Estimated by a model fitted to DFT

α-Al2O3 (space group R-3c), Fe on Al's site next to In on Al's site by estimated HSE06 hybrid DFT => complex binding energy for neutral defects (energy released on pairing) 0.07 eV
C-type yttrium(III) oxide, niobium-on-yttrium substitution adjacent to an iodine-on-oxygen substitution by ML-predicted HSE06 hybrid DFT => complex binding energy for I_O[-] + Nb_Y[0] → (I_O–Nb_Y)[-] (energy released on pairing) 1.07 eV
4H-SiC (space group P63mc), Ge on Si's site next to interstitial Na by ML-predicted HSE06 hybrid DFT => complex binding energy for Fermi energy at the valence band edge (energy released on pairing) 0.09 eV
beta-gallia (space group C2/m), niobium-on-gallium substitution adjacent to a hafnium-on-gallium substitution by estimated HSE06 hybrid DFT => complex binding energy for Hf_Ga[+] + Nb_Ga[0] → (Hf_Ga–Nb_Ga)[+] (energy released on pairing) 0.14 eV
Cu2O (space group Pn-3m), C on O's site next to Y on Cu's site by ML-estimated HSE06 hybrid DFT => complex binding energy for C_O[-] + Y_Cu[2+] → (C_O–Y_Cu)[+] (energy released on pairing) 1.59 eV
tetragonal strontium titanium oxide (space group I4/mcm), lithium at an interstitial site adjacent to a sulfur-on-oxygen substitution by ML-HSE06 hybrid DFT => complex binding energy for neutral defects (energy released on pairing) -0.05 eV
zinc-blende InP (space group F-43m), Ni on In's site next to Sr on In's site by estimated HSE06 hybrid DFT => complex binding energy for neutral defects (energy released on pairing) 0.61 eV
gallium(III) nitride, fluorine at an interstitial site adjacent to a nitrogen vacancy by estimated HSE06 hybrid DFT => complex binding energy for V_N[+] + F_i[-] → (V_N–F_i)[0] (energy released on pairing) 1.72 eV
ordered Hf0.5Zr0.5O2 (space group Pc), yttrium-on-hafnium substitution adjacent to a cadmium-on-zirconium substitution, compositionally ordered alloy by ML-predicted HSE06 hybrid DFT => complex binding energy for Fermi level at the host's own trapped hole's level (energy released on pairing) 0.53 eV
rutile stannic oxide (space group P42/mnm), nitrogen-on-oxygen substitution adjacent to a molybdenum-on-tin substitution by ML-HSE06 hybrid DFT => complex binding energy for neutral defects (energy released on pairing) 1.3 eV
sinoite (disilicon dinitride oxide), fluorine-on-oxygen substitution adjacent to a cadmium-on-silicon substitution by ML-predicted HSE06 hybrid DFT => complex binding energy for Cd_Si[2-] + F_O[-] → (Cd_Si–F_O)[3-] (energy released on pairing) -0.5 eV
α-quartz GeO2 (space group P3121), Na on Ge's site next to P on Ge's site by estimated HSE06 hybrid DFT => complex binding energy for Fermi energy at mid-gap (energy released on pairing) 1.96 eV
gallium(III) arsenide, copper at an interstitial site adjacent to a potassium-on-gallium substitution by surrogate HSE06 hybrid DFT => complex binding energy for Fermi energy at the conduction band edge (energy released on pairing) 0.89 eV
rutile titania (space group P42/mnm), vanadium at an interstitial site adjacent to an iodine-on-oxygen substitution by surrogate HSE06 hybrid DFT => complex binding energy for I_O[3+] + vanadium_i[3+] → (I_O–vanadium_i)[6+] (energy released on pairing) -0.27 eV
hexagonal boron nitride, lanthanum-on-boron substitution adjacent to a carbon-on-nitrogen substitution by ML-estimated HSE06 hybrid DFT => complex binding energy for C_N[+] + La_B[2+] → (C_N–La_B)[3+] (energy released on pairing) 1.96 eV
hafnon (hafnium orthosilicate), magnesium-on-hafnium substitution adjacent to a carbon-on-silicon substitution by surrogate HSE06 hybrid DFT => complex binding energy for C_Si[0] + Mg_Hf[-] → (C_Si–Mg_Hf)[-] (energy released on pairing) 1.1 eV
aluminium arsenide, lithium-on-aluminum substitution adjacent to a gallium-on-aluminum substitution by ML-predicted HSE06 hybrid DFT => complex binding energy for Fermi energy at mid-gap (energy released on pairing) -0.01 eV
zinc-blende Si0.5Ge0.5, lithium at an interstitial site adjacent to a phosphorus-on-silicon substitution, compositionally ordered alloy by ML-HSE06 hybrid DFT => complex binding energy for P_Si[+] + Li_i[+] → (P_Si–Li_i)[2+] (energy released on pairing) -0.4 eV
wurtzite AlN (space group P63mc), Br on N's site next to Ge on Al's site by ML-HSE06 hybrid DFT => complex binding energy for Br_N[0] + Ge_Al[-] → (Br_N–Ge_Al)[-] (energy released on pairing) 1.33 eV
diamond (carbon), gallium at a substitutional site adjacent to gallium at a substitutional site by ML-HSE06 hybrid DFT => complex binding energy for Ga_C[-] + Ga_C[0] → (Ga_C–Ga_C)[-] (energy released on pairing) 0.09 eV
zinc(II) oxide, fluorine-on-oxygen substitution adjacent to an arsenic-on-oxygen substitution by estimated HSE06 hybrid DFT => complex binding energy for As_O[-] + F_O[+] → (As_O–F_O)[0] (energy released on pairing) 0.59 eV
α-calcium difluoride, potassium at an interstitial site adjacent to a fluorine self-interstitial by ML-estimated HSE06 hybrid DFT => complex binding energy for F_i[0] + K_i[+] → (F_i–K_i)[+] (energy released on pairing) 0.21 eV
germanium, copper at an interstitial site adjacent to gallium at a substitutional site by ML-estimated HSE06 hybrid DFT => complex binding energy for Ga_Ge[-] + Cu_i[+] → (Ga_Ge–Cu_i)[0] (energy released on pairing) 0.41 eV
tungstenite (tungsten disulphide) (space group P63/mmc), rhenium-on-tungsten substitution adjacent to a gallium-on-tungsten substitution by estimated HSE06 hybrid DFT => complex binding energy for Ga_W[3-] + Re_W[+] → (Ga_W–Re_W)[2-] (energy released on pairing) 1.37 eV